Surrogate-model predictions for known or invented materials (not calculations):

Compound	Space group	System	Method	Remark	Result
Pt<sub>6</sub>Ni<sub>5</sub>Ta	Cmmm	-	ML-r²SCAN	-	predicted energy band gap 0.00 eV
LiScAg2Bi2S6	C2	-	ML-r²SCAN	-	electronic dielectric permittivity ε<sub>el</sub> (r2SCAN meta-GGA) 10.4
ordered Mg<sub>0.75</sub>Zn<sub>0.25</sub>TeO<sub>4</sub>	P2/c	point defect V<sub>Te</sub>	ML-r2SCAN with HSE06 band edges	further charges may be stable	(0/−1) level relative to the valence band maximum 2.19 eV
CdSe	F-43m	temperature: 300	ML-r²SCAN	-	direction-averaged phonon thermal conductivity of the isotopically pure crystal at 300 K from the Boltzmann transport equation with r2SCAN 8.1 W/m·K
(201)-oriented Ca<sub>10</sub>Sr<sub>3</sub>Rb<sub>3</sub>Ge<sub>2</sub>P<sub>7</sub> surface	Pnma	-	ML-r²SCAN	-	surface formation energy 0.60 J/m^2
Sn<sub>3</sub>Pb<sub>2</sub>O<sub>8</sub>	C2/m	point defect Cr<sub>Sn</sub>	ML-HSE	further charges may be stable	(+1/0) level relative to the valence band maximum 0.18 eV
gallium-germanium-arsenic-tellurium-selenium glass (10 at.% Ga, 10 at.% Ge, 15 at.% As, 40 at.% Te and 25 at.% Se)	-	-	an ML model of a learned potential	-	mass per unit volume 4.96 g/cm³
Zr9Pd2P4	Cm	-	ML-r²SCAN	-	predicted energy band gap 0.00 eV
Ag2Sn	I4/mmm	Sn and Ag on each other's sites, charge: 0	ML-r²SCAN	-	antisite pair formation energy (nearby sites) 0.68 eV
Ba<sub>3</sub>NiS<sub>4</sub>	P-43m	point defect Li<sub>i</sub>	an ML model of the study of a defect (r2SCAN, against HSE06's band edges)	further charges may be stable	E<sub>form</sub> (mid-gap Fermi level, growth conditions favoring the defect) 0.48 eV
B<sub>25.9</sub>Y<sub>16.6</sub>O<sub>44.8</sub>N<sub>12.6</sub> glass	-	-	ML-r2SCAN+rVV10	a learned potential made the glass	ΔE<sub>f</sub> -2.69 eV/atom
GaBO<sub>3</sub>	P-1	-	ML-r2SCAN+U	-	predicted energy band gap 4.67 eV
Mg<sub>3</sub>Ba gate on a-HfO<sub>2</sub>, with 7 interfacial O atoms per nm²	-	-	ML-r²SCAN	a learned potential made the glass	work of separation W<sub>sep</sub> without relaxation 2.98 J/m^2
(105)-oriented LaSr<sub>3</sub>O<sub>4</sub> surface	I4/mmm	-	ML-r²SCAN	-	work function Φ 2.86 eV
(10-11)-oriented Y<sub>2</sub>O<sub>2</sub>GeN<sub>2</sub> surface	P6<sub>3</sub>/mmc	from the bulk band edges	ML-r²SCAN	-	valence band maximum below the vacuum level 4.53 eV
InZn<sub>2</sub>La	Cmcm	-	ML-r²SCAN	-	Drude plasma energy ħΩ_p 3.17 eV